# Neural-network predictions for known or invented materials

Q: What does ML-r2SCAN meta-GGA give for the (01-11) surface of BaHf3Sn3Bi2O13 (space group P-3)?
A: The surface formation energy is 0.55 J/m^2.

Q: What does ML-r2SCAN meta-GGA give for a (21-30)-oriented Zn<sub>3</sub>Cu<sub>2</sub>Ni<sub>2</sub>RhAu surface (space group P6<sub>3</sub>mc, No. 186)?
A: The electron work function is 4.60 eV.

Q: What does ML-HSE06 hybrid DFT give for glassy SiSeS (atomic ratio Si:Se:S = 11:80:9) (remark: a learned potential made the glass)?
A: The predicted electronic gap not counting tail states is 2.41 eV.

Task: estimate the ML-r2SCAN with HSE06 band edges result for a Li<sub>Ca</sub> center in CaTiTeO<sub>6</sub> (space group P312, No. 149) (remark: further charges may be stable).
Answer: transition level ε(0/-1) measured from the VBM 1.14 eV

Task: estimate the ML-r2SCAN meta-GGA result for SrLi<sub>7</sub>ZnAs<sub>7</sub>Pb<sub>7</sub>O<sub>30</sub> (space group P1, No. 1).
Answer: bulk modulus 49.7 GPa

Q: What does ML-r2SCAN meta-GGA give for a (013)-oriented Sr<sub>4</sub>LiSm<sub>4</sub>Cu<sub>3</sub>S<sub>12</sub> surface (space group Pnma, No. 62) (remark: 4f levels left out)?
A: The ionization potential is 4.33 eV.

Task: estimate the ML-r2SCAN+U result for Ba<sub>3</sub>Ra<sub>4</sub>Cu<sub>2</sub>B<sub>4</sub>O<sub>20</sub> (space group C2/m, No. 12).
Answer: formation energy -2.37 eV/atom

Task: estimate the ML-HSE06 with spin–orbit coupling result for Zn0.1875Cd0.8125Se/In0.4375Al0.5625As0.875Sb0.125 on In0.625Al0.375As(001) (remark: this method failed a lab check).
Answer: valence band offset ΔE<sub>v</sub> (positive if lower in the second layer) -0.72 eV

Q: What does ML-r2SCAN meta-GGA give for a (0001)-oriented Rb<sub>3</sub>NaP<sub>2</sub>O<sub>6</sub>F<sub>2</sub> surface (space group P-3m1, No. 164)?
A: The ionization potential is 5.02 eV.

Q: What does ML-r2SCAN with HSE06 band edges give for Cd on Rb's site in Rb2LiSi4As5Te2 (space group Cmc21) (remark: further charges may be stable)?
A: The transition level ε(0/-1) measured from the VBM is 0.97 eV.

Task: estimate the ML-r2SCAN meta-GGA result for glassy Y–Si–Ta–O (16 at.% Y, 11.8 at.% Si, 7 at.% Ta and 65.2 at.% O) (remark: a learned potential made the glass).
Answer: energy of formation -3.34 eV/atom

Q: What does ML-HSE06 hybrid DFT give for a V<sub>Cd</sub> center in Zn<sub>2</sub>Cd<sub>2</sub>TeS<sub>3</sub> (space group C2, No. 5) (remark: further charges may be stable)?
A: The transition level ε(0/-1) measured from the VBM is 0.74 eV.

Task: estimate the ML-r2SCAN+D4 result for Mg<sub>2</sub>HgTe<sub>3</sub> (space group Cc, No. 9).
Answer: predicted bandgap 1.71 eV

Task: estimate the ML-r2SCAN meta-GGA result for a neutral Sc vacancy in ScMoC (space group P4/nmm) (Sc-rich).
Answer: formation enthalpy 4.17 eV

Task: estimate the ML-HSE06 with spin–orbit coupling result for the germanium/GaSb<sub>0.3125</sub>As<sub>0.6875</sub> heterojunction, strained to Al<sub>0.375</sub>Ga<sub>0.625</sub>As (110) (remark: this method failed a lab check).
Answer: valence band offset ΔE<sub>v</sub> (positive if lower in the second layer) 0.12 eV

Task: estimate the ML-r2SCAN+rVV10 with HSE06 band edges result for Fm-3m YB12(100) on P63mc GaN(11-20) (remark: this method failed a lab check).
Answer: n-type SBH 0.92 eV

Task: estimate the ML-HSE06 hybrid DFT result for Na3Pa2ZrSe6 (space group C2/m).
Answer: predicted bandgap 0.00 eV

Task: estimate the ML-r2SCAN+rVV10 with HSE06 band edges result for the ruthenium(0001)–sinoite-type disilicon dinitride oxide (010) interface.
Answer: n-type SBH 4.25 eV

Task: estimate the ML-r2SCAN meta-GGA result for a (100)-oriented BiMoO<sub>4</sub> surface (space group C2/c, No. 15).
Answer: electron work function 4.11 eV

Task: estimate the ML-r2SCAN+rVV10 result for NaHg2InTe4 (space group I-42m) (at 300 K).
Answer: monoisotopic lattice thermal conductivity 0.41 W/m·K

Q: What does ML-r2SCAN+rVV10 give for CsAg<sub>3</sub>S<sub>2</sub> (space group P-3m1, No. 164)?
A: The m<sub>h</sub>* is 0.80 mₑ.

Q: What does ML-r2SCAN+rVV10 give for monolayer ZrNCl on Cu(100)?
A: The energy per unit area to separate the interface into unrelaxed slabs is 0.44 J/m^2.

Q: What does ML-r2SCAN meta-GGA give for melt-quenched amorphous FeBC (atomic ratio Fe:B:C = 81:14:5) (remark: a learned potential made the glass)?
A: The formation energy E<sub>f</sub> is 0.09 eV/atom.

Q: What does ML-r2SCAN meta-GGA give for AsSbO<sub>5</sub> (space group C2/c, No. 15)?
A: The m<sub>h</sub>* is 4.5 mₑ.